Rough figures, taken from calculations and perturbed at random

{"compound": "gallium nitride", "system": "V_N-V_Ga complex", "method": "approximate HSE06", "(+1/0) thermodynamic transition level above the valence band edge [eV]": 0.62}
{"compound": "o-hafnium oxide", "space_group": "Pca2_1, orthorhombic", "system": "Sr_Hf-Mg_Hf complex", "method": "approximate HSE06", "remark": "the host may rearrange around Mg_Hf–Sr_Hf(0); the host may rearrange around Mg_Hf–Sr_Hf(-2)", "(0/−2) thermodynamic transition level above the valence band edge [eV]": 1.53}
{"compound": "C", "space_group": "Fd-3m", "system": "S on C's site next to S on C's site", "method": "approximate HSE06", "(0/−1) thermodynamic transition level above the valence band edge [eV]": 4.19}
{"compound": "tetragonal rutile tin dioxide", "system": "V_Sn-F_O complex", "method": "approximate HSE06", "remark": "the host may rearrange around F_O–v_Sn(+1); the host may rearrange around F_O–v_Sn(0); F_O–v_Sn can rearrange into a lower defect", "(+1/0) thermodynamic transition level above the valence band edge [eV]": 1.08}
{"compound": "α-alumina", "space_group": "R-3c, rhombohedral", "system": "F_O-C_O complex", "method": "approximate HSE06", "(+1/0) thermodynamic transition level above the valence band edge [eV]": 2.41}
{"compound": "α-quartz silica", "system": "Na_i-B_Si complex", "method": "approximate HSE06", "(+1/0) thermodynamic transition level above the valence band edge [eV]": 1.3}
{"compound": "4H-silicon carbide", "system": "N_C-As_Si complex", "method": "approximate HSE06", "(+1/0) thermodynamic transition level above the valence band edge [eV]": 1.5}
{"compound": "monoclinic zirconia", "space_group": "P2_1/c, monoclinic", "system": "Mg_Zr-Ga_Zr complex", "method": "approximate HSE06", "remark": "the host may rearrange around Ga_Zr–Mg_Zr(-1)", "(−1/−3) thermodynamic transition level above the valence band edge [eV]": 1.81}
{"compound": "HfZrO4", "space_group": "Pc", "system": "Sc on Hf's site next to Ti on Hf's site, an ordered alloy", "method": "approximate HSE06", "remark": "the host may rearrange around Sc_Hf–Ti_Hf(+1); the host may rearrange around Sc_Hf–Ti_Hf(+2)", "(+2/+1) thermodynamic transition level above the valence band edge [eV]": 0.59}
{"compound": "bixbyite indium oxide", "space_group": "Ia-3, cubic", "system": "V_O-C_O complex", "method": "approximate HSE06", "remark": "C_O–v_O(+6) may not be converged; the host may rearrange around C_O–v_O(+4)", "(+6/+4) thermodynamic transition level above the valence band edge [eV]": 1.66}
{"compound": "β-Ga2O3", "space_group": "C2/m", "system": "Ge on Ga's site next to a vacancy of Ga", "method": "approximate HSE06", "(0/−2) thermodynamic transition level above the valence band edge [eV]": 1.74}